Output of a DFT surrogate for materials that may not exist:

| compound | functional | remark | hole Schottky barrier [eV] |
|---|---|---|---|
| P6/mmm VB2(10-11) on Ima2 Ca2Al2O5(010) | ML-r2SCAN+rVV10 with HSE06 band edges | this method failed a lab check | 3.43 |